crystal; space group; method; bulk modulus B_0 [GPa]
K₂AuGa; R3m; ML-r2SCAN+rVV10; 12